Values estimated by a neural network for real and hypothetical materials (not calculations):

When a (011) slab of Bi$_{3}$NF$_{6}$ (space group Pbcm, no. 57) (from the bulk band edges) is calculated with ML-HSE, the ionization energy is 6.73 eV.

We ran ML-r2SCAN+rVV10 on NiSi$_{2}$(110) covered by Fe(110) (remark: this method failed a lab check) and found that its work of separation is 4.00 J/m².